Estimates for ideal, clean interfaces

ML-estimated r²SCAN+rVV10 gives Sc3InN(110)/MoGe2(001) a work of separation of 2.99 J/m2.

ML-estimated r²SCAN+rVV10 gives Ir(100)/LaMg(110) a work of separation of 4.62 J/m2.

ML-estimated r²SCAN+rVV10 gives SrCN2(11-20)/BeSiN2(010) a work of separation of 1.37 J/m2.

ML-estimated r²SCAN+rVV10 predicts that Nb(111)/BaSnF6(11-20) (remark: this method failed a lab check: work of separation) has a work of separation of 2.49 J/m2.

ML-estimated r²SCAN+rVV10 predicts that Sr2Nb2O7(010)/YTaO4(010) has a work of separation of 0.68 J/m2.

ML-estimated r²SCAN+rVV10 predicts that Al(100)/Y2C3(110) has a work of separation of 2.01 J/m2.

ML-estimated r²SCAN+rVV10 gives Nb3Si2(100)/Ta2Te3(20-1) a work of separation of 1.64 J/m2.

ML-estimated r²SCAN+rVV10 predicts that NiSb(0001)/LaSF(001) (remark: this method failed a lab check: work of separation) has a work of separation of 1.73 J/m2.

ML-estimated r²SCAN+rVV10 predicts that CaO(100)/SrCO3(101) has a work of separation of 0.59 J/m2.

ML-estimated r²SCAN+rVV10 predicts that SrRuO3(010)/Ga2AsP(001) [zincblende (100)] (remark: this method failed a lab check: work of separation) has a work of separation of 2.06 J/m2.

ML-estimated r²SCAN+rVV10 gives AlSb(110)/AgAlSe2(103) a work of separation of 0.75 J/m2.

ML-estimated r²SCAN+rVV10 gives Ta3AlC2(0001)/Cu2O(111) (remark: this method failed a lab check: work of separation) a work of separation of 3.73 J/m2.

ML-estimated r²SCAN+rVV10 predicts that Pt(111) bonded to Sn-terminated Zr2SnC(0001) (remark: this method has passed no lab check, and failed one on pairs that react) has a work of separation of 3.71 J/m2.

ML-estimated r²SCAN+rVV10 predicts that P4/nmm ZrSiSe(001) on Cmcm MgTi2O5(110) (remark: this method failed a lab check: work of separation) has a work of separation of 0.39 J/m2.

ML-estimated r²SCAN+rVV10 gives P63/mmc Pm(0001) on Fm-3m Co2FeAl(111) a work of separation of 3.95 J/m2.

ML-estimated r²SCAN+rVV10 gives MoB2(10-14)/MgIn2S4(100) (remark: this method failed a lab check: work of separation) a work of separation of 1.62 J/m2.

ML-estimated r²SCAN+rVV10 gives Fd-3m LaMg2(110) on Pnma ThSe2(101) (remark: this method failed a lab check: work of separation) a work of separation of 1.27 J/m2.

ML-estimated r²SCAN+rVV10 predicts that AgAlS2(101)/ZnGeAs2(100) has a work of separation of 0.86 J/m2.

ML-estimated r²SCAN+rVV10 gives Al(111) bonded to Ta-terminated tungsten carbide-type TaN(0001) (remark: this method has passed no lab check, and failed one on pairs that react) a work of separation of 4.42 J/m2.

ML-estimated r²SCAN+rVV10 predicts that LaMg(111)/Ba3V2O8(0001) (remark: this method failed a lab check: work of separation) has a work of separation of 1.34 J/m2.

ML-estimated r²SCAN+rVV10 gives FeSn(10-10)/ZrS3(001) (remark: this method failed a lab check: work of separation) a work of separation of 0.43 J/m2.

ML-estimated r²SCAN+rVV10 gives R-3m RbLaO2(0001) on P63/m Sr3GaN3(0001) a work of separation of 0.26 J/m2.

ML-estimated r²SCAN+rVV10 predicts that Ni3S2(10-11)/CuGaSe2(110) (remark: this method failed a lab check: work of separation) has a work of separation of 0.72 J/m2.

ML-estimated r²SCAN+rVV10 predicts that Mo3Ga(110)/Mo(100) has a work of separation of 5.41 J/m2.

ML-estimated r²SCAN+rVV10 gives Hf(0001)/BaTiSi3O9(0001) (remark: this method failed a lab check: work of separation) a work of separation of 2.73 J/m2.

ML-estimated r²SCAN+rVV10 gives Cr3C2(001)/Hf3Al3C5(0001) a work of separation of 3.46 J/m2.

ML-estimated r²SCAN+rVV10 predicts that FePt(101)/TmTl(111) has a work of separation of 3.06 J/m2.

ML-estimated r²SCAN+rVV10 predicts that P63/mcm Hf5Al3N(10-10) on F-43m CdTe(110) (remark: this method failed a lab check: work of separation) has a work of separation of 1.46 J/m2.

ML-estimated r²SCAN+rVV10 gives P63/mmc Tm(10-10) on Fm-3m LiBr(100) (remark: this method failed a lab check: work of separation) a work of separation of 0.56 J/m2.

ML-estimated r²SCAN+rVV10 gives ScPd3(100)/CdTe(100) (remark: this method failed a lab check: work of separation) a work of separation of 1.9 J/m2.

ML-estimated r²SCAN+rVV10 gives NaCl(110)/AgInO2(01-12) a work of separation of 0.59 J/m2.

ML-estimated r²SCAN+rVV10 predicts that P63mc MgTe(11-20) on R-3c LaAlO3(11-20) has a work of separation of 0.88 J/m2.